Calculated results with some random noise added

Crystal	System	Functional	Remark	Result
monoclinic ZrO2	substitutional N on the O sublattice next to a vacancy on the O site	approximate HSE06	-	binding energy of the complex formed via N_O(-1) + v_O(+2) → N_O–v_O(+1) 0.64 eV
ferroelectric orthorhombic HfO2	interstitial H atom adjacent to a single Ta atom replacing Hf	approximate HSE06	some electrons of Ta_Hf–H_i(-5) may be the host's own; some electrons of Ta_Hf–H_i(-6) may be the host's own; Ta_Hf–H_i(-6) may not be converged	ε(-5/-6) above the valence band maximum 6.28 eV